Estimates, from a fitted model

For each compound: ML-estimated Debye temperature θ_D [K]; ML-estimated bulk modulus [GPa]; ML-estimated fusion temperature [K]; ML-estimated formation energy [eV/atom]; ML-estimated Young modulus [GPa]
FeBi$_2$ | 161 61 827 0.13 65
La$_{0.69}$Ce$_{0.31}$Sn$_3$ | 204 54 1379 -0.62 68
GeFe4P12 | 676 148 1425 -0.44 290
Ga$_3$OsTm | 287 130 1604 -0.51 160
Ba$_5$In$_4$P$_5$ | 216 39.4 1294 -0.87 57
Mo$_{4.6}$Re$_{0.4}$O$_3$ | 389 273 1807 -1.00 250
SrGaBi$_2$ | 153 40.4 882 -0.56 47
Hf$_{3.09}$Fe$_{1.91}$As | 312 157 1989 -0.58 200
HfAg$_{0.71}$Cu$_{4.29}$ | 300 148 1340 -0.14 170
Er$_2$RuS$_5$ | 292 93 1700 -1.64 100
Rb$_2$As$_2$O$_6$ | 256 28.2 932 -1.78 37
Sr$_2$Co$_3$As$_2$O$_2$ | 272 75 1519 -1.33 120
AlV | 537 134 1846 -0.26 180
Na2Be2CdSiSb4 | 222 39.8 1017 -0.18 43
Eu$_{0.85}$Ca$_{0.15}$O$_{0.96}$ | 352 103 2203 -3.16 130
PdIn$_3$ | 209 77 771 -0.38 76